Table 1. Selected properties of Rb3TlAu5. ML-estimated longitudinal sound velocity: 2.34 km/sec